a-Al-Si-O-N (cation ratio Al:Si = 69:31, N/(N+O) = 0.07); ML-r2SCAN (remark: a learned potential made the glass); zero-frequency dielectric constant 7.32
amorphous N35Si35C21H9 at 2.983 g/cm³; ML-r2SCAN (remark: a learned potential made the glass); zero-frequency dielectric constant 9.4
a-B0.69Zn0.26Ge0.05Ox; ML-r2SCAN (remark: a learned potential made the glass); zero-frequency dielectric constant 5.99
amorphous P42Ge26Se32; ML-r2SCAN (remark: a learned potential made the glass); zero-frequency dielectric constant 13.1